# Output of a DFT surrogate for real and hypothetical materials (not first-principles results)

When NiCoO2 [Pnnm] is calculated with ML-r2SCAN+U, the predicted band gap is 2.6 eV.